Output of a DFT surrogate

[ML-r²SCAN+U+rVV10 shifted to the HSE06 gap] Cs3V2Br9 (Cmc21): birefringence Δn at 589 nm = 0.045
[ML-r2SCAN] Os₅As₄ (I4/m, no. 87): imaginary dielectric function ε2 (interband only) at 0.75 eV = 27.8
[ML-r²SCAN+rVV10 shifted to the HSE06 gap] C10H10O4Re2 (P-1): double refraction at long wavelengths = 0.078
[ML-r2SCAN] Y2MgB2 (Cmmm): hyperbolic bandwidth = 0.000 eV
[ML-r²SCAN shifted to the HSE06 gap] Sc2SiO5 (C2/c): predicted excess of the optical onset over the energy gap = 0.124 eV
[ML-r²SCAN+rVV10 shifted to the HSE06 gap] RbTl2LaCl6 (R3): double refraction at long wavelengths = 0.0202
[ML-r²SCAN+rVV10] RbBiCd2Cl8 (R-3): m* of holes parallel to the (001) plane = 4.8 m0
[ML-r2SCAN] BaPdCuIn (R3m): real part of the dielectric function at 633 nm = -6.0
[ML-r2SCAN] Ce₂Co₃Ni₁₀Ge₃ (Pnma, no. 62): square root of the mean-square Fermi velocity = 1.40 ×10⁵ m/s
[ML-r2SCAN] Ag₃Mg (I4/mmm, no. 139): reflectance at a wavelength of 650 nm = 93.0 %
[ML-r2SCAN] Co6Ir4Ga9Al (C2/m): imaginary dielectric function ε2 (interband only) at 1 eV = 28.8
[ML-r2SCAN] HfZrCSb (P-6m2): volume per atom = 17.6 Å³ per atom
[ML-r²SCAN+rVV10] Ba₇Sr₂Ca₇Au₆ (Cm, no. 8): volume-normalised absorption cross-section of a small spherical particle in water over 400–700 nm = 58.7 μm²/μm³
[ML-r2SCAN] NdPaO₄ (P4/mmm, no. 123): first-moment Debye temperature = 589 K
[ML-r²SCAN+rVV10 shifted to the HSE06 gap] Sr₂CdTeO₆ (P2₁/c, no. 14): direct optical absorption onset E_onset at 10 μm⁻¹ = 4.78 eV
[ML-r2SCAN] BiGaIrO6 (P-31c), at 300 K: lattice thermal conductivity (kL) = 3.07 W/m·K
[ML-r2SCAN] Ca2LaAg4Zn4 (R-3m) (remark: probably metallic, and in good metals electrons carry most of the heat): κL,min = 0.522 W/m·K
[ML-r2SCAN] Sr2Cu3AgP4 (P-4m2): reflectance at a wavelength of 450 nm = 33.3 %
[ML-r2SCAN] BaScPd₄Ti₂ (P6̄m2, no. 187): lowest plasmon energy = 9.7 eV
[ML-r2SCAN] SnSO5 (C2/c), (11-2) surface: scalar surface stress ½ Tr f (positive if tensile) = 0.60 N/m
[ML-r2SCAN] Mg3RhIr2In3 (P-62m): electronic DOS at the Fermi energy = 0.385 per eV per atom
[ML-r2SCAN] CrAs₂Ir₂Pd₂W (Pc, no. 7): square root of the mean-square Fermi velocity = 2.73 ×10⁵ m/s
[ML-r2SCAN] Ag2H6TeO6Cl2 (P21/c): electron DOS effective mass = 0.64 m0
[ML-r2SCAN] Zr₅SnGe₂ (I4/mcm, no. 140): Young's modulus E = 168 GPa